Values estimated by a neural network for known or invented materials.

With ML-DFT (r2SCAN), we obtain for rhombohedral Cu3Sr2Se2 (R-3m) a unscreened plasma energy of free electrons of 3.06 eV.

With ML-DFT (r2SCAN), we obtain for orthorhombic Au2AlBi (Pmmn) a unscreened plasma energy of free electrons of 5.94 eV.